Estimates, from a fitted model

Columns: ML-estimated forbidden gap [eV]; ML-estimated room-temperature thermal conductivity [W m⁻¹ K⁻¹]
La4GaBiS9: 2.0, 0.79
Mo0.29Hf0.71S2: 1.1, 7.4
CsYMgIn2Se6: 2.3, 0.67
Gd4Al2O9: 6.0, 3.55
Dy2Se3: 1.8, 1.48
CdAl1.7In0.3Se4: 2.8, 1.49
ZrS1.78Se0.22: 1.5, 4.58
As0.1P0.9: 0.39, 9.0
Rb4Hf2CBr4Cl12: 4.2, 0.495
TbLaSe3: 1.5, 1.14
Ga1.8Ag0.49Se2.51: 1.9, 1.46
C2O3: 4.6, 4.47
Cs4In9S9: 1.8, 0.80
Sr0.97Ba0.03Ir4In2Ge4: 0.23, 2.98
osmium disilicide: 0.9, 19.9
NiI0.7F1.3: 3.0, 4.03